Machine-learning estimates, not calculations

crystal & theory & remark & work of separation [J/m2] \\
\hline
Pt(001) on top of fluorite-structured CaF$_{2}$(111) & surrogate r²SCAN+rVV10 & this method failed a lab check: a work of adhesion's change between two substrates & 0.47 \\
P6/mmm LaGa2(0001) on P21/c NdCuS2(001) & surrogate r²SCAN+rVV10 & this method failed a lab check: work of separation & 1.84 \\